ML estimates for materials that may not exist:

[ML-DFT (r2SCAN)] tetragonal NdMgPO [P4mm]: effective longitudinal optical phonon frequency = 44.3 meV
[ML-r2SCAN+rVV10] Sr5PSe4 [I4/mmm]: interband imaginary permittivity ε″ at 1.25 eV = 0.79
[ML-r2SCAN+rVV10] tetragonal Sr10La5Zr12Cu6 [P4mm]: electronic density of states at the Fermi level N(EF) = 0.80 per eV per atom
[ML-r2SCAN+U and HSE06] NiSnMoO6 [P42nm]: maximum g33 over all directions = 18 mV m/N
[ML-DFT (r2SCAN)] tetragonal Ta2W2Ru [I4/mmm]: energy of cohesion = 7.86 eV/atom
[ML-DFT (r2SCAN)] Y5Ru2Zn [I4/mcm]: min(E_non-FM) − EFM = 2 meV per magnetic atom
[ML-DFT (r2SCAN)] hexagonal Pu8Rh5C12 [P-6] (remark: probably metallic, and in good metals electrons carry most of the heat): minimum lattice thermal conductivity κ_min = 0.84 W/mK
[ML-DFT (r2SCAN)] orthorhombic YAgInSn [Pmmm]: −Re(ε)/Im(ε) at a wavelength of 633 nm = 0.40
[ML-DFT (r2SCAN)] Ti8GeO3 [C2/m]: bulk resistivity times mean free path along the axis where the product is largest = 35.6 ×10⁻¹⁶ Ω m²
[ML-DFT (r2SCAN)] monoclinic CaPt3Ge2 [C2/m]: lightness (L*) = 78.0
[ML-r2SCAN+rVV10] amorphous titanium hafnium lanthanum oxide (Ti0.56Hf0.24La0.2O1.9) (remark: a learned potential made the glass): mean coordination of the cations = 6.24
[ML-DFT (r2SCAN)] Eu(SeO3)F [C2]: magnetization = 0.783 T
[ML-DFT (r2SCAN)] orthorhombic KNaMoO4 [Cmcm]: inverse volume compressibility = 38 GPa
[ML-DFT (r2SCAN)] orthorhombic ZrSiTe4 [Cmc2_1]: estimated volume deformation potential of the band gap aV = 2.00 eV
[ML-r2SCAN+U shifted to the HSE06 gap] CaV2FeGa6 [R3]: RI at 589 nm = 4.04
[ML-r2SCAN+rVV10] interface between Al(001) and ruthenium diboride-type RuB2(110): interfacial distance = 1.71 Å